{"compound": "Mg5Zn3", "space_group": "Cmmm", "method": "ML-r2SCAN", "single-crystal elastic constant C33 [GPa]": 69}
{"compound": "YPt3P", "space_group": "P4mm", "method": "ML-r2SCAN", "single-crystal elastic constant C33 [GPa]": 296}